Machine-learning estimates, not calculations

compound & system & method & remark & transition level above valence band (+3/+1) [eV] \\
\hline
bixbyite Y2O3 & P_Y–Zr_Y complex & surrogate HSE06 & shallow levels aren't counted & 3.56 \\